Approximate values from a learned model for known or invented materials (not calculations).

CsVO3 in P-1, (1-10) surface
functional: ML-r2SCAN+U
surface energy: 0.20 J m-2

RhCdTe$_{2}$ in Pnma, #62, (210) surface
functional: ML-r2SCAN+rVV10
surface energy: 0.57 J m-2

BaAg$_{2}$SnS$_{4}$ in I$\bar{4}$2m, #121, (001) surface
functional: ML-DFT (r2SCAN)
surface energy: 0.34 J m-2

Sr$_{2}$PtZnN in P2$_{1}$/m, #11, (10$\bar{1}$) surface
functional: ML-DFT (r2SCAN)
surface energy: 0.64 J m-2

AgY5S8 in F-43m, (100) surface
functional: ML-DFT (r2SCAN)
surface energy: 0.63 J m-2

Pt2GeSb3 in P21, (100) surface
functional: ML-DFT (r2SCAN)
surface energy: 0.83 J m-2

orthorhombic La$_{2}$TiO$_{5}$, (110) surface
functional: ML-r2SCAN+U
surface energy: 0.86 J m-2

Ca$_{14}$Mn$_{8}$Cu$_{3}$Ag$_{21}$ in P6$_{3}$/mmc, #194, (11$\bar{2}$0) surface
functional: ML-DFT (r2SCAN)
surface energy: 0.92 J m-2

GaSc$_{2}$Sb in I$\bar{4}$2d, #122, (001) surface
functional: ML-r2SCAN+rVV10
surface energy: 0.97 J m-2

Sc$_{7}$Zr$_{2}$N$_{6}$ in P$\bar{3}$1m, #162, (0001) surface
functional: ML-r2SCAN+rVV10
surface energy: 1.77 J m-2

Mg$_{3}$Mo$_{6}$W$_{6}$Se$_{18}$S$_{7}$ in Cmcm, #63, (021) surface
functional: ML-DFT (r2SCAN)
surface energy: 0.77 J m-2

Cu2La4O11 in C2/c, (20-1) surface
functional: ML-r2SCAN+U
surface energy: 0.70 J m-2

HoPt$_{2}$Al in P6$_{3}$/mmc, #194, (10$\bar{1}$2) surface
functional: ML-DFT (r2SCAN)
surface energy: 1.53 J m-2

Ba$_{4}$ScAsPd$_{3}$Pt$_{2}$ in R$\bar{3}$m, #166, (0001) surface
functional: ML-DFT (r2SCAN)
surface energy: 0.32 J m-2

AgCu2Zn in P63/mmc, (0001) surface
functional: ML-DFT (r2SCAN)
surface energy: 1.15 J m-2

CaCo$_{2}$Si$_{2}$ in I4/mmm, #139, (114) surface
functional: ML-DFT (r2SCAN)
surface energy: 1.66 J m-2

Ca(SeCN)$_{2}$ in C2/c, #15, (001) surface
functional: ML-DFT (r2SCAN)
surface energy: 0.14 J m-2

Mg$_{5}$Ga$_{6}$O$_{14}$ in C2/m, #12, (010) surface
functional: ML-DFT (r2SCAN)
surface energy: 1.73 J m-2

Zr$_{2}$Nb$_{3}$C$_{5}$ in P$\bar{6}$m2, #187, (10$\bar{1}$1) surface
functional: ML-DFT-LDA
surface energy: 2.89 J m-2

SrCaCuSe$_{3}$ in Cmcm, #63, (113) surface
functional: ML-r2SCAN+rVV10
surface energy: 0.56 J m-2

Ba$_{2}$Ca$_{3}$Cd$_{10}$Sb$_{10}$ in P$\bar{3}$m1, #164, (10$\bar{1}$3) surface
functional: ML-r2SCAN+rVV10
surface energy: 0.60 J m-2

Hf$_{9}$C$_{2}$O$_{4}$ in P$\bar{3}$c1, #165, (0001) surface
functional: ML-DFT (r2SCAN)
surface energy: 1.79 J m-2

CsTlBeBr4 in P21/m, (10-1) surface
functional: ML-r2SCAN+rVV10
surface energy: 0.19 J m-2

IrCo$_{2}$Ni in R$\bar{3}$m, #166, (0001) surface
functional: ML-DFT (PBEsol)
surface energy: 2.37 J m-2